Surrogate-model predictions for known or invented materials (not simulated directly):

formula; space group; case; theory; electron affinity χ [eV]
Ag2B2SeS3; C2; (30-1) surface, from the bulk band edges; ML-r2SCAN; 3.52
Ba3Si8P14 (010) surface; P21/c; from the bulk band edges; ML-r2SCAN; 3.21
Li2Ag4Te3 (001) surface; P21/c; from the bulk band edges; ML-r2SCAN; 3.95
K3AuSn4 (100) surface; Pmmn; from the bulk band edges; ML-r2SCAN; 3.02
BaAgTeF (100) surface; P4/nmm; from the bulk band edges; ML-r2SCAN; 1.83
Cs6CoS4; P63mc; (0001) surface, from the bulk band edges; ML-r²SCAN+rVV10; 0.54
lithium metaarsenate (0001) surface; R-3c; from the bulk band edges; ML-HSE06; 3.06
Rb2HgSe (110) surface; Fm-3m; from the bulk band edges; ML-r²SCAN+rVV10; 1.93